Output of a DFT surrogate for real and hypothetical materials

Task: estimate the ML-GW (G0W0@HSE06) result for monoclinic Cu2In2Se3S (space group C2).
Answer: estimated band gap 0.7 eV

Task: estimate the ML-DFT-r2SCAN result for a neutral vacancy on the La sublattice in orthorhombic BaAgLa2 (space group Cmcm) (La-rich chemical potentials).
Answer: defect formation enthalpy ΔHf 1.2 eV

Q: What does ML-r²SCAN with hybrid band edges give for the a-In0.5Sr0.5O0.91N0.23/4H-SiC insulator-semiconductor interface (remark: a learned potential made the glass; this method failed a lab check)?
A: The electron injection barrier is -1.6 eV.

Task: estimate the ML-DFT-r2SCAN result for triclinic C7H6CdN4S2 (space group P1).
Answer: total (electronic + ionic) dielectric constant 4.7

Q: What does ML-DFT-r2SCAN give for orthorhombic SrAuSnF7 (space group Pmmm)?
A: The effective mass of electrons is 0.7 m0.

Task: estimate the ML-HSE06 + SOC result for the In0.125Al0.25Ga0.625Sb/In0.8125Al0.1875As interface on InP(110) (remark: this method failed a lab check).
Answer: conduction band offset Ec(In0.8125Al0.1875As) − Ec(In0.125Al0.25Ga0.625Sb) -0.6 eV

Q: What does ML-DFT-r2SCAN give for cubic AcNi2 (space group Fd-3m)?
A: The heat of formation is -0.1 eV atom⁻¹.

Task: estimate the ML-r²SCAN+rVV10 result for amorphous Sn10Ge22Sb33Se35 (at.%) (remark: a learned potential made the glass).
Answer: E-modulus 31 GPa

Task: estimate the ML-DFT-r2SCAN result for amorphous Ge38Sb7S40Te15 (remark: a learned potential made the glass).
Answer: DC dielectric constant 18

Q: What does ML-HSE06 + SOC give for the Si0.84375Ge0.0625Sn0.09375/Si0.46875Ge0.40625Sn0.125 interface on Ge(001) (remark: this method failed a lab check)?
A: The conduction band offset Ec(Si0.46875Ge0.40625Sn0.125) − Ec(Si0.84375Ge0.0625Sn0.09375) is 0.4 eV.

Q: What does ML-r²SCAN+rVV10 give for Pmmn RuB2(100) on Cmce Ba5Sb4(100) (remark: this method failed a lab check)?
A: The work of separation W_sep is 1.8 J/m^2.

Task: estimate the ML model of a learned potential result for amorphous Al2O3–Sc2O3–SiO2 (57.7 mol% Al2O3, 34.6 mol% Sc2O3, 7.7 mol% SiO2).
Answer: dens. 3.3 g/cm^3